Machine-learning estimates for real and hypothetical materials

[ML-r2SCAN+rVV10] non-crystalline Y–Ti–O (19.8 at.% Y, 16.8 at.% Ti and 63.4 at.% O) (remark: a learned potential made the glass): Young's modulus (Y) = 119 GPa
[ML-r2SCAN meta-GGA] a-Hf₇Fe₃ (remark: a learned potential made the glass; the modulus is about 15% above a fully relaxed glass's): Young's modulus (Y) = 89 GPa
[ML-r2SCAN+rVV10] amorphous Si78Al11Y11 oxide (remark: a learned potential made the glass): Young's modulus (Y) = 72 GPa
[ML-r2SCAN+rVV10] amorphous Nb14Se49S37 (remark: a learned potential made the glass): Young's modulus (Y) = 16 GPa
[ML-r2SCAN+rVV10] non-crystalline Sn–In–Zn–Sc–O (15 at.% Sn, 10.4 at.% In, 7.3 at.% Zn, 5.8 at.% Sc and 61.5 at.% O) (remark: a learned potential made the glass): Young's modulus (Y) = 118 GPa
[ML-r2SCAN+rVV10] amorphous Al80Mg20 oxide (remark: a learned potential made the glass): Young's modulus (Y) = 147 GPa
[ML-r2SCAN+rVV10] non-crystalline Ta–Pb–Hf–O (20.4 at.% Ta, 12.2 at.% Pb, 1.4 at.% Hf and 66 at.% O) (remark: a learned potential made the glass): Young's modulus (Y) = 58 GPa
[ML-r2SCAN+rVV10] non-crystalline SnAsSe (atomic ratio Sn:As:Se = 30:5:65) (remark: a learned potential made the glass): Young's modulus (Y) = 22 GPa
[ML-r2SCAN+rVV10] non-crystalline Hf–Al–Ti–O (13.5 at.% Hf, 12.8 at.% Al, 9.2 at.% Ti and 64.5 at.% O) (remark: a learned potential made the glass): Young's modulus (Y) = 146 GPa
[ML-r2SCAN+rVV10] non-crystalline SbTeSe (atomic ratio Sb:Te:Se = 45:25:30) (remark: a learned potential made the glass): Young's modulus (Y) = 21 GPa
[ML-r2SCAN+rVV10] non-crystalline Hf₂₈.₇Ti₄.₇O₆₆.₇ (remark: a learned potential made the glass): Young's modulus (Y) = 148 GPa
[ML-r2SCAN+rVV10] amorphous Al48Zr33Si19 oxide (remark: a learned potential made the glass): Young's modulus (Y) = 125 GPa
[ML-r2SCAN+rVV10] non-crystalline Ti–Zr–Si–Ca–O–N (12 at.% Ti, 10.9 at.% Zr, 9.5 at.% Si, 4 at.% Ca, 52.7 at.% O and 10.8 at.% N) (remark: a learned potential made the glass): Young's modulus (Y) = 117 GPa
[ML-r2SCAN meta-GGA] a-TiZrCu (atomic ratio Ti:Zr:Cu = 66:31:3) (remark: a learned potential made the glass; the modulus is about 15% above a fully relaxed glass's): Young's modulus (Y) = 76 GPa
[ML-r2SCAN+rVV10] non-crystalline Si–Ba–Al–O–N (28.8 at.% Si, 11.1 at.% Ba, 4.4 at.% Al, 16.1 at.% O and 39.5 at.% N) (remark: a learned potential made the glass): Young's modulus (Y) = 112 GPa
[ML-r2SCAN+rVV10] non-crystalline Al–Zn–Mg–O (26.8 at.% Al, 9.1 at.% Zn, 7.4 at.% Mg and 56.7 at.% O) (remark: a learned potential made the glass): Young's modulus (Y) = 129 GPa
[ML-r2SCAN+rVV10] non-crystalline In₂₆.₄Ga₁₃.₆O₆₀ (remark: a learned potential made the glass): Young's modulus (Y) = 111 GPa
[ML-r2SCAN+rVV10] non-crystalline Si–Al–Ti–O (19.7 at.% Si, 7.6 at.% Al, 7.3 at.% Ti and 65.4 at.% O) (remark: a learned potential made the glass): Young's modulus (Y) = 75 GPa
[ML-r2SCAN+rVV10] non-crystalline Si–Y–O–N (30.9 at.% Si, 8.7 at.% Y, 31.4 at.% O and 29 at.% N) (remark: a learned potential made the glass): Young's modulus (Y) = 140 GPa
[ML-r2SCAN+rVV10] non-crystalline SnSiS (atomic ratio Sn:Si:S = 12:26:62) (remark: a learned potential made the glass): Young's modulus (Y) = 17 GPa
[ML-r2SCAN+rVV10] non-crystalline Hf–Ti–O–N (26.9 at.% Hf, 11.5 at.% Ti, 30.8 at.% O and 30.8 at.% N) (remark: a learned potential made the glass): Young's modulus (Y) = 163 GPa
[ML-r2SCAN+rVV10] amorphous Sn42Y23In20Zr15 oxide (remark: a learned potential made the glass): Young's modulus (Y) = 122 GPa
[ML-r2SCAN+rVV10] non-crystalline SiN:H (59 at.% Si, 33 at.% N and 8 at.% H, density 2.348 g/cm³) (remark: a learned potential made the glass): Young's modulus (Y) = 133 GPa
[ML-r2SCAN+rVV10] non-crystalline Hf–Ge–Si–Ta–O (27.2 at.% Hf, 3.65 at.% Ge, 1.33 at.% Si, 1 at.% Ta and 66.83 at.% O) (remark: a learned potential made the glass): Young's modulus (Y) = 136 GPa